Approximate values from a learned model for real and hypothetical materials (not calculations).

Within ML-r2SCAN+rVV10 with HSE06 band edges, Bi2Se3 monolayer contacted by Pd(100) (remark: this method failed a lab check) is found to have an n-type Schottky barrier of -0.47 eV.